Au<sub>2</sub>Pt<sub>2</sub>CuIn<sub>2</sub>Hf<sub>2</sub> (No. 216) / ML-r²SCAN / formation energy: -0.60 eV per atom
Si<sub>3</sub>Ni<sub>4</sub>Pt<sub>6</sub>Au<sub>3</sub> (No. 166) / ML-r²SCAN / shear modulus: 52 GPa
Ga<sub>2</sub>Ta<sub>4</sub>C<sub>3</sub> (No. 187), (11-23) surface / ML-r²SCAN / surface energy: 2.07 J/m²
Nb<sub>2</sub>Ge<sub>10</sub>TePd<sub>12</sub> (No. 12) / ML-r²SCAN / formation energy: -0.35 eV per atom